Machine-learning estimates, not calculations

Task: estimate the estimated HSE06 result for substitutional Ni on the Hf sublattice next to Zr in place of one Hf atom in polar orthorhombic HfO2.
Answer: binding energy of the 0 complex 0.05 eV

Task: estimate the estimated HSE06 result for calcium in place of one gallium atom beside arsenic replacing a gallium atom in zinc-blende GaAs (space group F-43m).
Answer: binding energy (positive if they attract) (between neutral defects) 1.25 eV

Task: estimate the ML-predicted HSE06 result for a complex of substitutional P on the Ti sublattice and Ta on the Ti site in rutile TiO2 (space group P42/mnm) (remark: shallow levels aren't counted).
Answer: transition level above valence band (0/-1) 3.23 eV

Q: What does ML-HSE06 give for a copper atom at an interstitial site beside substitutional fluorine on the oxygen sublattice in cubic Sc2O3 (space group Ia-3)?
A: The binding energy associated with F_O(+1) + Cu_i(+2) → F_O–Cu_i(+3) is -0.49 eV.

Q: What does estimated HSE06 give for Na on Mg's site next to interstitial F in periclase (MgO) (remark: shallow levels aren't counted)?
A: The position of the 0/-1 level above the VBM is 1.23 eV.

Task: estimate the surrogate r2SCAN result for the -4 state of the Ge_Sn-V_Sn pair in SnO2 (space group P42/mnm) (rutile).
Answer: activation energy for migration 2.58 eV

Q: What does surrogate HSE06 give for the 1NN complex of Y on the B sublattice with a single Zr atom replacing B in h-BN (space group P63/mmc)?
A: The reaction energy gain for Y_B(0) + Zr_B(0) → Y_B–Zr_B(0) is 0.92 eV.

Task: estimate the estimated HSE06 result for a Be_In substitution beside boron substituting for indium in bixbyite In2O3 (remark: shallow levels aren't counted).
Answer: transition level above valence band (+1/0) 1.09 eV

Q: What does ML-estimated HSE06 give for interstitial N directly beside B at a site normally held by C in diamond?
A: The binding energy of the complex formed via B_C(-1) + N_i(-1) → B_C–N_i(-2) is -0.93 eV.

Q: What does surrogate HSE06 give for the Zr_Ga-N_i pair in beta-Ga2O3 (space group C2/m) (remark: shallow levels aren't counted)?
A: The thermodynamic charge transition level (+3/+2) from the valence band is 0.76 eV.

Task: estimate the estimated HSE06 result for P in place of one S atom paired with Si in place of one S atom in 2H-MoS2 (space group P63/mmc).
Answer: binding energy (attraction positive) for P_S(-1) + Si_S(0) → P_S–Si_S(-1) 0.51 eV

Q: What does ML-predicted HSE06 give for Be substituting for Zr paired with W on the Zr site in monoclinic ZrO2 (remark: shallow levels aren't counted)?
A: The ε(+3/+2) above the valence band maximum is 0.44 eV.